- BaCaY₂SnO₇ in P1, at 300 K: ML-r2SCAN meta-GGA monoisotopic lattice thermal conductivity 2.2 W/(m·K)
- amorphous SiO2/HfO2 with an oxide layer of Ti, at 10.9×10¹⁴ cations/cm²: ML-r2SCAN meta-GGA (remark: a learned potential made the glass; this method failed a lab check; the HfO2 is largely crystalline) threshold voltage shift ΔV$_{th}$ -0.09 V
- Pd$_2$RhSn$_4$ in R$\bar{3}$m: ML-r2SCAN meta-GGA incompressibility 110 GPa
- YN (100) (Fm$\bar{3}$m) grown on BN (0001) (P6$_3$/mmc): ML-r2SCAN+rVV10 with HSE06 band edges hole barrier from YN into BN 3.2 eV
- Y2Cu3AuGa4 in P-4m2: ML-r2SCAN meta-GGA incompressibility 107 GPa
- potassium rubidium fluoride KRbF₃ in Imma: ML-r2SCAN meta-GGA estimated energy gap 1.3 eV
- FeB (110) (Pnma) with a CuCl (110) (F$\bar{4}$3m) overlayer: ML-r2SCAN+rVV10 (remark: this method failed a lab check) ideal work of separation 1.3 J/m²
- Ag2AlBS4 in I-4, at 300 K: ML-r2SCAN meta-GGA monoisotopic lattice thermal conductivity 1.1 W/(m·K)
- amorphous SiO2/HfO2 with an oxide layer of 75% Mo and 25% Nd: ML-r2SCAN meta-GGA (remark: a learned potential made the glass; this method failed a lab check; the HfO2 is largely crystalline) threshold voltage shift ΔV$_{th}$ -0.34 V
- calcium tungstate in I4$_1$/a, point defect $\mathrm{Mn_{W}}$: ML-DD-RSH-CAM (remark: further charges may be stable) donor level (+/0) above E$_v$ 1.2 eV
- monolayer GeS on In(001): ML-r2SCAN+rVV10 with HSE06 band edges (remark: this method failed a lab check) n-SBH 0.8 eV
- Ir$_7$Mn$_4$Si$_6$(411) surface in Im$\bar{3}$m: ML-r2SCAN meta-GGA γ$_{surf}$ 2.0 J/m²
- Nd$_2$O$_{15}$W$_4$(10$\bar{1}$) surface in P$\bar{1}$: an ML model of the study of adsorption in HSE06 (starting from r2SCAN's structures) adsorption energy E$_{ads}$ of CO calculated with the HSE06 hybrid functional -0.3 eV
- AlGa$_3$P$_4$ in I$\bar{4}$2m, point defect $\mathrm{H_{i}}$, in the growth that favours it most: ML-r2SCAN with HSE06 band edges (remark: further charges may be stable) formation energy (E$_F$ = E$_g$/2) 2.2 eV
- 2L-MnI$_2$: ML-r2SCAN+rVV10 (remark: this method failed a lab check) W$_{sep}$ 0.20 J/m²
- EuGe$_2$O$_7$Sc(101) surface in P2$_1$/c: ML-r2SCAN meta-GGA E$_{vac}$ − E$_{VBM}$ 6.7 eV
- Ag$_2$F$_4$MgPb in I$\bar{4}$2m: ML-r2SCAN meta-GGA (remark: without LO-TO splitting) top zone-centre optical mode 430 cm-1
- amorphous yttrium silicon oxide (Si/(Y+Si) = 0.16): ML-r2SCAN+rVV10 (remark: a learned potential made the glass) Young's modulus E 108 GPa
- Ba6Au3Bi in P21/m, neutral Au vacancy, Au-rich: ML-r2SCAN meta-GGA formation enthalpy 1.4 eV
- BiN$_{14}$O$_9$Sc$_{19}$ in P2$_1$2$_1$2: ML-r2SCAN and HSE06 ε$_∞$ 6.5
- corundum-structured In$_2$O$_3$ (11$\bar{2}$0) with a Ga (010) overlayer: ML-r2SCAN+rVV10 with HSE06 band edges n-SBH -0.7 eV
- LaGaO$_3$–CaHfO$_3$ heterointerface, strained to K$_{0.5}$Ag$_{0.5}$SbO$_3$ (001): an ML model of a dielectric-dependent hybrid + SOC (remark: this method failed a lab check) electron barrier from LaGaO$_3$ into CaHfO$_3$ 0.7 eV
- chromium trioxide in C2/c: ML-r2SCAN+rVV10 electron effective mass m* 5 mₑ
- Hf$_4$RhV$_3$ in P222: ML-r2SCAN meta-GGA electron-phonon resistivity at 300 K 143 μΩ-cm
- OTi$_3$(22$\bar{4}$3) surface in P6$_2$22: ML-DFT (PBEsol) work function φ 3.6 eV
- Sb$_2$Te$_3$ (0001) (R$\bar{3}$m) grown on Sr$_2$PdO$_3$ (001) (Immm): ML-r2SCAN+rVV10 with HSE06 band edges hole barrier from Sb$_2$Te$_3$ into Sr$_2$PdO$_3$ 0.4 eV
- Si (110) (Fd$\bar{3}$m) grown on VFeSb (110) (F$\bar{4}$3m): ML-r2SCAN+rVV10 with HSE06 band edges hole barrier from Si into VFeSb 0.3 eV
- InIrZn$_2$ in Pmmn: ML-HSE06 hybrid DFT estimated energy gap 0.0 eV
- O$_2$P$_2$ScYZn$_2$ in R3m, point defect $\mathrm{H_{i}}$: an ML model of the study of a defect (r2SCAN, against HSE06's band edges) (remark: further charges may be stable) defect formation energy for a midgap Fermi level, minimized over the allowed atomic chemical potentials 0.9 eV
- AuIrPtTa in R$\bar{3}$m: ML-r2SCAN meta-GGA shear modulus G 64 GPa
- Al$_8$Ir$_4$Sc$_3$ in Fm$\bar{3}$m: ML-r2SCAN meta-GGA incompressibility 158 GPa
- Au$_4$BaSb$_4$Y in Cmmm: ML-r2SCAN+rVV10 estimated energy gap 0.0 eV